Values estimated by a neural network for known or invented materials (not first-principles results).

crystal; method; remark; result
β-Ga₂O₃–β-(AlₓGa₁₋ₓ)₂O₃ (x = 0.75) heterointerface, pseudomorphic on β-Al₀.₂₅In₀.₂₅Ga₁.₅O₃(2̄01); an ML model of a dielectric-dependent hybrid + SOC; this method failed a lab check; conduction band step from β-Ga₂O₃ to β-Al₁.₅Ga₀.₅O₃ 1.17 eV
β-Al₀.₂₅In₀.₅Ga₁.₂₅O₃–β-Al₀.₇₅In₀.₅Ga₀.₇₅O₃ heterointerface, pseudomorphic on β-AlGaO₃(001); an ML model of a dielectric-dependent hybrid + SOC; this method failed a lab check; conduction band step from β-Al₀.₂₅In₀.₅Ga₁.₂₅O₃ to β-Al₀.₇₅In₀.₅Ga₀.₇₅O₃ 0.24 eV
β-Ga₂O₃–β-(AlₓGa₁₋ₓ)₂O₃ (x = 0.625) heterointerface, pseudomorphic on β-Ga₂O₃(001); an ML model of a dielectric-dependent hybrid + SOC; this method failed a lab check; conduction band step from β-Ga₂O₃ to β-Al₁.₂₅Ga₀.₇₅O₃ 1.09 eV
β-AlₓIn₁₋ₓGaO₃ (x = 0.5)–β-(AlₓGa₁₋ₓ)₂O₃ (x = 0.375) heterointerface, pseudomorphic on β-Ga₂O₃(001); an ML model of a dielectric-dependent hybrid + SOC; this method failed a lab check; conduction band step from β-Al₀.₅In₀.₅GaO₃ to β-Al₀.₇₅Ga₁.₂₅O₃ 0.66 eV